lithium aluminum vanadium oxide Li3AlV2O6 (C2/m) by ML-DFT (r2SCAN) → bulk elastic modulus 142 GPa
SrMg2Mn (Pnma) by ML-DFT (r2SCAN) → bulk elastic modulus 30 GPa
V-Cr-Mn compound VCrMn2 (P4/mmm) by ML-DFT (r2SCAN) → bulk elastic modulus 86 GPa
KNdSnS4 (P21) by ML-r2SCAN+rVV10 → bulk elastic modulus 27 GPa
CuRu4Al3 (P4/mmm) by ML-DFT (r2SCAN) → bulk elastic modulus 225 GPa
yttrium ruthenium silicide YRu4Si2 (P42/mnm) by ML-DFT (r2SCAN) → bulk elastic modulus 214 GPa
C20H40CuN6O8 (P-1) by ML-r2SCAN+rVV10 → bulk elastic modulus 16 GPa
Li2Y3MnSi3Pt4 (F-43m) by ML-DFT (PBEsol) → bulk elastic modulus 124 GPa